This document contains no calculations or measurements, only machine-learned estimates of what each named method would give. Some random noise has been added.

Surrogate r2SCAN puts the segregation energy (energy change on moving the dopant from inside the semiconductor to its most stable interface site) for the boron-on-Si substitution in the interfacial region of HfGe (FeB type)/Si (110) (remark: an idealized interface) at -1.16 eV.
Surrogate r2SCAN | silicon on a host lattice site sitting between the NbB<sub>2</sub> (AlB2 type) film and the Ge (001) surface (remark: an idealized interface) | interface segregation energy (referenced to the dopant inside the semiconductor, negative if the best interface site attracts it) | 0.0 eV
Note that the surrogate r2SCAN best-site segregation energy for the P_Si substitutional defect located at the Si (110)/Sc<sub>3</sub>In (relaxed from COD 2310365) boundary (remark: an idealized interface) is -1.09 eV.
As for the molybdenum interstitial at the interface of Lu<sub>0.8</sub>Ti<sub>0.2</sub>O<sub>1.6</sub> on Si (001) (remark: an idealized interface; a learned potential made the glass), the interface segregation energy (referenced to the dopant inside the semiconductor, negative if the best interface site attracts it) with surrogate r2SCAN comes out at 0.0 eV.
For gallium occupying one Ge site at the Hf<sub>5</sub>Si<sub>3</sub> (Mn5Si3 type)/Ge (111) interface (remark: an idealized interface), the surrogate r2SCAN dopant segregation energy (best interface site relative to the semiconductor interior, negative if the interface is preferred) is about -0.6 eV.
Within surrogate r2SCAN, the interfacial dopant segregation energy for an extra aluminum atom between lattice sites at the interface of V<sub>3</sub>B<sub>2</sub> on Si (001) (remark: an idealized interface) comes to -2.19 eV.
Going by surrogate r2SCAN, the interfacial dopant segregation energy for hafnium at an interstitial site located at the Si (111)/Nb<sub>6</sub>C<sub>5</sub> boundary (remark: an idealized interface) should be -2.54 eV.
If you need the segregation energy (negative when the best interface site is more stable than a site inside the semiconductor) for chromium at an interstitial site at the interface of Ge (111) with an overlayer of TiAl<sub>3</sub> (remark: an idealized interface), surrogate r2SCAN gives about -2.88 eV.
Result for substitutional aluminum on the Si site at the Nb<sub>3</sub>Rh/Si (110) interface (remark: an idealized interface), surrogate r2SCAN level, segregation energy per dopant atom: -1.4 eV.
For the segregation energy (energy change on moving the dopant from inside the semiconductor to its most stable interface site) for ruthenium at an interstitial site at the interface between Ta<sub>0.8</sub>B<sub>0.2</sub>O<sub>2.3</sub> and Si<sub>3</sub>Ge (001) (remark: an idealized interface; a learned potential made the glass), the surrogate r2SCAN value is -0.94 eV.
Within the surrogate r2SCAN approximation, the dopant segregation energy (best interface site relative to the semiconductor interior, negative if the interface is preferred) for an extra vanadium atom between lattice sites where YSb meets Si (001) (remark: an idealized interface) takes the value -1.6 eV.
System: scandium at an interstitial site at the interface of La on Ge (110) (remark: an idealized interface); functional: surrogate r2SCAN; energy of segregation (dopant at the optimal interface site minus dopant in the semiconductor): -2.9 eV.
[surrogate r2SCAN] The segregation energy (minimum dopant energy over interface sites minus its energy within the semiconductor) for one beryllium atom in place of a host Ge atom sitting between the Ti<sub>2</sub>N (relaxed from COD 1100031) film and the Ge (111) surface (remark: an idealized interface) is about -0.7 eV.
Question: For interstitial iron located at the Si (001)/NbCrN (relaxed from COD 1528599) boundary (remark: an idealized interface), what is the interface segregation energy (lowest-energy interface site minus semiconductor bulk site) in surrogate r2SCAN? Answer: about -2.83 eV.
For the nitrogen-on-Si substitution at the plane of contact between Ti<sub>5</sub>Si<sub>3</sub> and SiGe (001) (remark: an idealized interface), surrogate r2SCAN gives the segregation energy (minimum dopant energy over interface sites minus its energy within the semiconductor) as about -4.4 eV.
With exchange and correlation described by surrogate r2SCAN, the segregation energy per dopant atom for substitutional sulfur on the Si site at the interface that SiGe (001) forms with Al<sub>0.6</sub>Hf<sub>0.4</sub>O<sub>1.7</sub> (remark: an idealized interface; a learned potential made the glass) is about -1.7 eV.
At the surrogate r2SCAN level, the segregation energy (minimum dopant energy over interface sites minus its energy within the semiconductor) for beryllium on a host lattice site at the buried interface of Ru-covered Ge (001) (remark: an idealized interface) is -1.2 eV.
Checked the surrogate r2SCAN interfacial segregation energy for HfSi<sub>2</sub> (C49) on Ge (110) with the fluorine interstitial at the interface (remark: an idealized interface) and got -1.9 eV.
